As2Te3 in #162, (0001) surface by ML-r2SCAN+rVV10 => ionization potential (IP) 5.0 eV
Fm-3m Al(111) on Fm-3m NaF(100) by ML-r2SCAN+rVV10 (remark: this method failed a lab check) => work of separation W_sep 0.3 J m⁻²
La-Mg-Zn compound La3MgZn4 in #166 by ML-r2SCAN, quasi-harmonic to first order => α_V/3 at 300 K (r2SCAN) 17 10⁻⁶/K
amorphous Ge0.46As0.04Se0.5 by ML-r2SCAN+rVV10 (remark: a learned potential made the glass) => modulus of elasticity in tension 29 GPa
Ir3Nb on amorphous HfSiO4 by ML-DFT (r2SCAN) (remark: a learned potential made the glass) => unrelaxed work of adhesion 1.4 J m⁻²
Cd3BaSb4O14 in #1 by ML-DFT (r2SCAN) => estimated bandgap energy 1.7 eV
zinc-blende ZnO, Al incorporated on the Zn sublattice (Al_Zn), in the growth environment that most promotes this defect by ML-r2SCAN with HSE06 band edges (remark: further charges may be stable) => E_form (E_F at midgap) -1.1 eV
amorphous Hf0.59Nb0.41O2.205 by ML-r2SCAN+rVV10 (remark: a learned potential made the glass) => modulus of elasticity in tension 114 GPa
CoOBr in #59, at a temperature of 300 K by ML-r2SCAN+rVV10 => monoisotopic lattice thermal conductivity 17 W m⁻¹ K⁻¹
junction between BiScO3 and SrHfO3 on SrSnO3(001) by an ML model of a dielectric-dependent hybrid + SOC (remark: this method failed a lab check) => conduction band offset (SrHfO3 relative to BiScO3) 1.7 eV
Ru in #194, dilute Ir impurity by ML-DFT (r2SCAN) => ΔH_sol (elemental solute reference) -0.1 eV
SiGeO3 in R-3 by ML-r2SCAN+rVV10 => hole effective mass m_h* 0.7 m0
barium titanium oxide BaTiO3 in #160, La incorporated on the Ba sublattice (La_Ba) by an ML model of the study of a defect (r2SCAN, against HSE06's band edges) (remark: further charges may be stable) => formation energy of the defect with the Fermi level at mid-gap, under growth conditions that favour it -1.6 eV
amorphous AlTaOxNy (Al:Ta = 94:6, O:N = 75:25) by an ML model of a learned potential => volumetric mass density 3.5 g/cm3
beryllium tin arsenide BeSnAs2 in #122, Th incorporated on the Sn sublattice (Th_Sn) by ML-hybrid DFT (HSE06) (remark: further charges may be stable) => (0/−) CTL above the VBM 1.1 eV
rubidium barium thorium oxide Rb2BaThO4 in #10 by ML-hybrid DFT (HSE06) => estimated bandgap energy 4.1 eV
AlGe3N3 in P21/m by ML-DFT (r2SCAN) => E_f -0.4 eV per atom
sodium chromium protactinium sulfide Na2Cr2PaS6 in #12 by ML-DFT (r2SCAN) => ω_p 0.9 eV
magnesium gallium aluminum fluoride MgGaAlF6 in #149 by ML-DFT (r2SCAN) => CBM effective mass 1.0 m0
NiCo2K3OF9 in #74 by ML-r2SCAN+U+rVV10 => E_f -2.5 eV per atom
6H-SiC(000-1) contacted by CoPt3 by ML-DFT (r2SCAN) => interface energy E_int -0.1 J m⁻²
Ti-Al-V-Sn compound Ti17Al10V12Sn3 in #139, (001) surface by ML-DFT (r2SCAN) => γ_surf 1.5 J m⁻²
Mg7ScAlSn3O16 in P-421c, interstitial O by ML-hybrid DFT (HSE06) (remark: further charges may be stable) => (+/0) CTL above the VBM 1.0 eV
AuSn4(001) covered by Cu(111) by ML-r2SCAN+rVV10 (remark: this method failed a lab check) => work of separation W_sep 2.0 J m⁻²
Ca-Ga-Ni-Au compound Ca5GaNi15Au in #131 by ML-DFT (r2SCAN) => ω_p 2.7 eV
GaInCuAgTe4 in #82, Sn incorporated on the In sublattice (Sn_In) by ML-r2SCAN+rVV10 with HSE06 band edges (remark: further charges may be stable) => (+/0) CTL above the VBM 0.7 eV
amorphous Al63Zn31Si6 oxide by ML-r2SCAN+rVV10 (remark: a learned potential made the glass) => volumetric mass density 3.7 g/cm3
IrO2(100) on a Mg3Sb2(0001) substrate by ML-r2SCAN+rVV10 with HSE06 band edges (remark: this method failed a lab check) => Schottky barrier height for electrons 0.4 eV
MgAg2GeTe3Se in #1, (2-10) surface by ML-DFT (r2SCAN) => γ_surf 0.3 J m⁻²
yttrium silver scandium telluride YAg2ScTe4 in #1 by ML-hybrid DFT (HSE06) => estimated bandgap energy 1.1 eV
Ag(001) in contact with TiO2-terminated SrTiO3(001) by ML-r2SCAN+rVV10 with HSE06 band edges => Schottky barrier height for electrons 0.2 eV
Cs2TeI4Cl2 in #12 by ML-DFT (r2SCAN) => bulk modulus K 9 GPa